Machine-learning estimates for real and hypothetical materials (not first-principles results)

Within ML-hybrid DFT (HSE06), the (011) surface of monoclinic CaMnSiO4 [Cm, monoclinic] (from the bulk band edges) is found to have a conduction band minimum below the vacuum level of 1.11 eV.

Within ML-DFT (r2SCAN), monoclinic Ba4LaRu3O12 [Cm, monoclinic] is found to have a mass density of 6.51 g cm⁻³.

Within ML-r2SCAN with HSE06 band edges, Pt3In on Si(110) (remark: this method failed a lab check) is found to have a Schottky barrier Φp of 0.44 eV.

Within ML-r2SCAN+rVV10 with HSE06 band edges, interstitial H in Zn3Te2S [Cc] (in the growth that favours it most) (remark: further charges may be stable) is found to have a defect formation energy ΔHD,q (q = -1, EF = EV) of 3.23 eV.

rhombohedral NaYS2(0001) on a trigonal CaZn2As2(0001) substrate was studied in ML-r2SCAN+rVV10, where its interface dipole potential equals -2.19 eV.

Within ML-hybrid DFT (HSE06), HgInSbSe [R3m] is found to have a predicted lowest direct bandgap including spin-orbit interaction of 0.07 eV.

Sr3Al2Bi4 [C2/c] was studied in ML-r2SCAN+rVV10, where its ΔEf with SOC equals -0.69 eV/atom.

NH4P3O8 [P21/m] was studied in ML-r2SCAN+rVV10, where its predicted aV (lowest direct gap) equals -2.37 eV.

Within ML-DFT (r2SCAN), hexagonal Zr4GaB2S [P-6m2, hexagonal] is found to have an absorption cross section per particle volume (C_abs/V) for a small sphere immersed in water, 400 to 700 nm of 14.3 μm²/μm³.

Within ML-r2SCAN+rVV10 and r2SCAN, hexagonal Gd3MnGaS7 [P6_3, hexagonal] is found to have a largest longitudinal open-circuit electric field per unit uniaxial stress of 109 mV m/N.

Within ML-r2SCAN and HSE06, tetragonal Ba2CuSi2O7 [P-42_1m, tetragonal] is found to have a maximum piezoelectric coupling k² for the thickness mode of 0.06 %.

tetragonal In9IrGa2 [P4/mmm, tetragonal] was studied in ML-DFT (r2SCAN), where its Poisson ratio (ν) equals 0.414.

tetragonal Ag3CrO4F [I4/mmm, tetragonal] was studied in ML-r2SCAN shifted to the HSE06 gap, where its Abbe number equals 6.3.

The (0001) surface of rhombohedral CuWO3 [R-3, rhombohedral] was studied in ML-r2SCAN+U, where its direction-averaged surface stress (tensile positive) equals -0.84 N/m.

orthorhombic SrRh2Se4 [Pmmn, orthorhombic] was studied in ML-r2SCAN+rVV10, where its predicted lowest direct bandgap including spin-orbit interaction equals 0.80 eV.

Within ML-r2SCAN+rVV10, rhombohedral Na3GdI6 [R3, rhombohedral] is found to have a ΔEf with SOC of -1.50 eV/atom.